Calculated results with some random noise added

Compound  Space group  System  Functional  Rate-limiting migration barrier (in all three dimensions) [eV]
GaSb  F-43m  O interstitial with charge 0, zinc-blende  approximate HSE06  1.36